Bi$_{3}$Ca gate electrode on a-HfO$_{2}$ | ML-r²SCAN (remark: a learned potential made the glass; this method failed a lab check) | effective work function of the metal on the dielectric 3.57 eV
Pt$_{3}$In gate electrode on a-Al$_{2}$O$_{3}$ | ML-r²SCAN (remark: a learned potential made the glass; this method failed a lab check) | effective work function of the metal on the dielectric 4.89 eV
MgSn gate electrode on a-SiO$_{2}$ | ML-r²SCAN (remark: a learned potential made the glass; this method failed a lab check) | effective work function of the metal on the dielectric 3.59 eV
Zr$_{3}$Zn gate electrode on a-Al$_{2}$O$_{3}$ | ML-r²SCAN (remark: a learned potential made the glass; this method failed a lab check) | effective work function of the metal on the dielectric 3.71 eV
AgGa gate electrode on a-ZrO$_{2}$ | ML-r²SCAN (remark: a learned potential made the glass; this method failed a lab check) | effective work function of the metal on the dielectric 3.96 eV
crystalline MoTi gate electrode on a-Al$_{2}$O$_{3}$, with 7 O/nm² at the interface | ML-r²SCAN (remark: a learned potential made the glass; this method failed a lab check) | effective work function of the metal on the dielectric 4.19 eV
Mo3Si on amorphous SiO2 | ML-r²SCAN (remark: a learned potential made the glass; this method failed a lab check) | effective work function of the metal on the dielectric 4.12 eV
V$_{3}$Al gate electrode on a-SiO$_{2}$ | ML-r²SCAN (remark: a learned potential made the glass; this method failed a lab check) | effective work function of the metal on the dielectric 3.97 eV
crystalline PdN gate electrode on a-SiO$_{2}$ | ML-r²SCAN (remark: a learned potential made the glass; this method failed a lab check) | effective work function of the metal on the dielectric 4.44 eV
Rh$_{3}$Cr gate electrode on a-HfSiO$_{4}$ | ML-r²SCAN (remark: a learned potential made the glass; this method failed a lab check) | effective work function of the metal on the dielectric 4.75 eV
crystalline Mo$_{3}$AlN$_{4}$ gate electrode on a-ZrO$_{2}$ | ML-r²SCAN (remark: a learned potential made the glass; this method failed a lab check) | effective work function of the metal on the dielectric 3.73 eV
Bi$_{3}$Lu gate electrode on a-HfSiO$_{4}$ | ML-r²SCAN (remark: a learned potential made the glass; this method failed a lab check) | effective work function of the metal on the dielectric 4.04 eV
crystalline Ti$_{3}$Al gate electrode on a-Al$_{2}$O$_{3}$ | ML-r²SCAN (remark: a learned potential made the glass; this method failed a lab check) | effective work function of the metal on the dielectric 3.74 eV
Mo3Nb on amorphous ZrO2 | ML-r²SCAN (remark: a learned potential made the glass; this method failed a lab check) | effective work function of the metal on the dielectric 3.98 eV
FeSb gate electrode on a-Al$_{2}$O$_{3}$ | ML-r²SCAN (remark: a learned potential made the glass; this method failed a lab check) | effective work function of the metal on the dielectric 4.70 eV
Co$_{3}$Sr gate electrode on a-HfO$_{2}$ | ML-r²SCAN (remark: a learned potential made the glass; this method failed a lab check) | effective work function of the metal on the dielectric 3.32 eV
BiPt gate electrode on a-HfO$_{2}$, with 7 O/nm² at the interface | ML-r²SCAN (remark: a learned potential made the glass; this method failed a lab check) | effective work function of the metal on the dielectric 5.40 eV
Y$_{3}$Ag gate electrode on a-SiO$_{2}$ | ML-r²SCAN (remark: a learned potential made the glass; this method failed a lab check) | effective work function of the metal on the dielectric 3.26 eV
AuRu gate electrode on a-Al$_{2}$O$_{3}$ | ML-r²SCAN (remark: a learned potential made the glass; this method failed a lab check) | effective work function of the metal on the dielectric 4.83 eV
Sc$_{3}$Ca gate electrode on a-SiO$_{2}$ | ML-r²SCAN (remark: a learned potential made the glass; this method failed a lab check) | effective work function of the metal on the dielectric 2.99 eV
Pt$_{3}$Y gate electrode on a-HfO$_{2}$, with 4.5 O/nm² at the interface | ML-r²SCAN (remark: a learned potential made the glass; this method failed a lab check) | effective work function of the metal on the dielectric 5.05 eV
largely disordered Hf$_{3}$Rh gate electrode on a-ZrO$_{2}$, with 2 O/nm² at the interface | ML-r²SCAN (remark: a learned potential made the glass; this method failed a lab check) | effective work function of the metal on the dielectric 3.57 eV
LuTi gate electrode on a-Al$_{2}$O$_{3}$ | ML-r²SCAN (remark: a learned potential made the glass; this method failed a lab check) | effective work function of the metal on the dielectric 3.37 eV
Ca$_{3}$Lu gate electrode on a-SiO$_{2}$ | ML-r²SCAN (remark: a learned potential made the glass; this method failed a lab check) | effective work function of the metal on the dielectric 3.00 eV